# Values estimated by a neural network for real and hypothetical materials (not simulated directly)

formula & space group & theory & remark & highest zone-center phonon frequency [cm-1] \\
\hline
RhSn$_2$ & Fm$\bar{3}$m & ML-r²SCAN & without LO-TO splitting & 160 \\
KBaHfTaO$_6$ & P4/nmm & ML-r²SCAN & without LO-TO splitting & 860 \\